According to ML-r2SCAN meta-GGA, M'-type GdTaO4 has an energy offset of the next same-spin conduction band of 0.06 eV.